AuAlSi2 in Imm2
functional: ML-r2SCAN
shear-wave speed c_s: 2.6 km s⁻¹

Ti2CoAuGa4 in Amm2
functional: ML-r2SCAN
shear-wave speed c_s: 2.6 km s⁻¹

NiIr2S in P-1
functional: ML-r2SCAN
shear-wave speed c_s: 2.4 km s⁻¹

Cr3GeSe2 in Immm
functional: ML-r2SCAN
shear-wave speed c_s: 2.7 km s⁻¹

ordered FeAs0.25P0.75 in Pmm2
functional: ML-r2SCAN
shear-wave speed c_s: 4.1 km s⁻¹

Zr19NbAl7N13 in Pmmm
functional: ML-r2SCAN
shear-wave speed c_s: 4.3 km s⁻¹

Y3Ni4In7 in C2/m
functional: ML-r2SCAN
shear-wave speed c_s: 2.1 km s⁻¹

Ba14Mg12Ag7Au2 in P1
functional: ML-r2SCAN
shear-wave speed c_s: 1.4 km s⁻¹

WSb2F in P-3
functional: ML-r2SCAN+rVV10
shear-wave speed c_s: 1.5 km s⁻¹

SrNiRh in P2_13
functional: ML-r2SCAN
shear-wave speed c_s: 2.1 km s⁻¹

SrPrAu2Mg4 in P4/mmm
functional: ML-r2SCAN
shear-wave speed c_s: 1.9 km s⁻¹

K2SnSe3 in C2/m
functional: ML-r2SCAN+rVV10
shear-wave speed c_s: 1.5 km s⁻¹